Estimated by a model fitted to DFT

Q: What does surrogate r2SCAN+rVV10 give for P63mc MoN(10-10) on Fm-3m NaBr(100) (remark: this method failed a lab check: work of separation)?
A: The ideal work of separation is 0.69 J m-2.

Q: What does surrogate r2SCAN+rVV10 give for tetragonal CuAu(110)/cubic Ir(110)?
A: The ideal work of separation is 4.06 J m-2.

Task: estimate the surrogate r2SCAN+rVV10 result for P63/mmc WB2(0001) on P4/mmm MnIr(101).
Answer: ideal work of separation 4.92 J m-2

Task: estimate the surrogate r2SCAN+rVV10 result for cubic CsAu(110)/monoclinic ScTaO4(110).
Answer: ideal work of separation 0.58 J m-2

Task: estimate the surrogate r2SCAN+rVV10 result for tetragonal NbP(101)/cubic Pd3Sn(111).
Answer: ideal work of separation 2.71 J m-2

Q: What does surrogate r2SCAN+rVV10 give for tetragonal BaO2(001)/orthorhombic MoO3(100)?
A: The ideal work of separation is 0.54 J m-2.

Q: What does surrogate r2SCAN+rVV10 give for P6/mmm TiB2(0001) on P-3m1 Ba5Ta4O15(0001) (remark: this method failed a lab check: work of separation)?
A: The ideal work of separation is 0.85 J m-2.

Task: estimate the surrogate r2SCAN+rVV10 result for cubic InSb(110)/tetragonal AlInP2(112) [zincblende (110)].
Answer: ideal work of separation 0.72 J m-2

Task: estimate the surrogate r2SCAN+rVV10 result for orthorhombic PtSi(100)/cubic CsF(100) (remark: this method failed a lab check: work of separation).
Answer: ideal work of separation 0.63 J m-2

Task: estimate the surrogate r2SCAN+rVV10 result for orthorhombic VB(010)/cubic InP(100) (remark: this method failed a lab check: work of separation).
Answer: ideal work of separation 3.63 J m-2

Q: What does surrogate r2SCAN+rVV10 give for orthorhombic Zr2Se(010)/hexagonal LaZn5(10-10)?
A: The ideal work of separation is 2.46 J m-2.

Task: estimate the surrogate r2SCAN+rVV10 result for Fm-3m Rb2PbCl6(111) on Immm Sr2PdO3(001).
Answer: ideal work of separation 0.7 J m-2

Task: estimate the surrogate r2SCAN+rVV10 result for tetragonal MnPd(001)/rhombohedral RbTbSe2(10-11) (remark: this method failed a lab check: work of separation).
Answer: ideal work of separation 0.95 J m-2

Task: estimate the surrogate r2SCAN+rVV10 result for the Mg(0001)/Ta3N5(110) (pseudobrookite type) interface (remark: this method failed its lab check).
Answer: ideal work of separation 1.14 J m-2

Q: What does surrogate r2SCAN+rVV10 give for P63/mmc Cr2AlC(0001) on Fm-3m Cs2PbCl6(111) (remark: this method failed a lab check: work of separation)?
A: The ideal work of separation is 2.1 J m-2.

Q: What does surrogate r2SCAN+rVV10 give for tetragonal SnO2(101)/cubic Na2Se(111)?
A: The ideal work of separation is 0.69 J m-2.

Q: What does surrogate r2SCAN+rVV10 give for cubic YZn(110)/cubic Ca(111)?
A: The ideal work of separation is 1.46 J m-2.

Q: What does surrogate r2SCAN+rVV10 give for tetragonal RuIn3(101)/ferroelectric orthorhombic ZrO2(110)?
A: The ideal work of separation is 1.16 J m-2.

Q: What does surrogate r2SCAN+rVV10 give for cubic RhSi(100)/hexagonal CuS(0001)?
A: The ideal work of separation is 1.64 J m-2.

Q: What does surrogate r2SCAN+rVV10 give for P63/mmc Nb4AlC3(0001) on P-3m1 PtSe2(0001)?
A: The ideal work of separation is 2.28 J m-2.

Q: What does surrogate r2SCAN+rVV10 give for Fm-3m ThN(100) on Pnma SrTa2O6(100) (remark: this method failed a lab check: work of separation)?
A: The ideal work of separation is 1.5 J m-2.

Task: estimate the surrogate r2SCAN+rVV10 result for Cmcm TaB(001) on P63/mmc Co(0001).
Answer: ideal work of separation 4.3 J m-2

Q: What does surrogate r2SCAN+rVV10 give for tetragonal FePt(001)/tetragonal TiAlN2(001) [rock salt (100)]?
A: The ideal work of separation is 2.83 J m-2.

Q: What does surrogate r2SCAN+rVV10 give for Fm-3m SrF2(110) on P21/c Ca3WO6(010)?
A: The ideal work of separation is 0.95 J m-2.

Task: estimate the surrogate r2SCAN+rVV10 result for α-Ti3AlC2(0001)/hexagonal PtSb(10-10).
Answer: ideal work of separation 3.23 J m-2

Task: estimate the surrogate r2SCAN+rVV10 result for α-V3S(110)/orthorhombic Ta5B6(010).
Answer: ideal work of separation 4.76 J m-2

Task: estimate the surrogate r2SCAN+rVV10 result for C15 HfMo2(110)/hcp Lu(0001).
Answer: ideal work of separation 3.63 J m-2

Q: What does surrogate r2SCAN+rVV10 give for cubic GaP(110)/tetragonal BaAu2O4(112)?
A: The ideal work of separation is 2.4 J m-2.

Q: What does surrogate r2SCAN+rVV10 give for I41/amd BaCu2O2(100) on P-3m1 MgBe2N2(0001)?
A: The ideal work of separation is 0.96 J m-2.

Q: What does surrogate r2SCAN+rVV10 give for cubic CuI(111)A/hexagonal CdSe(10-10)?
A: The ideal work of separation is 0.48 J m-2.

Task: estimate the surrogate r2SCAN+rVV10 result for zircon-type YVO4(100)/hexagonal Sc2O2S(0001).
Answer: ideal work of separation 0.93 J m-2

Q: What does surrogate r2SCAN+rVV10 give for the K(110)/BeAl2O4(101) (olivine type) interface (remark: this method failed a lab check: a work of adhesion's change between two substrates)?
A: The ideal work of separation is 0.75 J m-2.